Properties predicted by machine learning for real and hypothetical materials:

Formula  Symmetry  Case  Theory  Remark  Result
Be₅Te₄Se  C2/m  -  ML-r2SCAN+rVV10  -  predicted E_gap 1.89 eV
Mg₇Si₂₉C₂₉  P2₁/m  -  ML-HSE06  -  high-frequency relative permittivity 6.87
KBiSO₄Br₂  P1̄  -  ML-r²SCAN  -  hole mass 3.7 m0
ScKCs₂As₂  Ibam  -  ML-r2SCAN+rVV10  -  predicted E_gap 1.40 eV
NiZnCuGa  P3m1  -  ML-r²SCAN  -  predicted E_gap 0.00 eV
KGdSe₂O₈  P3̄m1  antisite Gd on the Se sublattice, growth conditions most conducive to defect formation  ML-r2SCAN with HSE06 band edges  further charges may be stable  defect formation energy at mid-gap 4.32 eV
Mo₃Y₂O₁₂  Pba2  P incorporated on the O sublattice  ML-r2SCAN with HSE06 band edges  further charges may be stable  E(0/+) - E_VBM 3.14 eV
NbRe₄C₄  I4/m  -  ML-r²SCAN  -  bulk modulus K 330 GPa